Surrogate-model predictions for materials that may not exist.

## R-3m MgCN2(01-12) on F-43m ScPtSb(110)
ML-r2SCAN+rVV10 with HSE06 band edges results
valence-band edge of MgCN₂ above that of ScPtSb: -3.18 eV

## RaZn2(PO4)2 [P21/c], Zn on Ra's site, in the growth that favours it most
ML-r2SCAN with HSE06 band edges results
remark: further charges may be stable
formation energy (EF = Eg/2): 1.37 eV